ML-estimated Debye temperature [Al1 Ni2 Ru1] = 413 K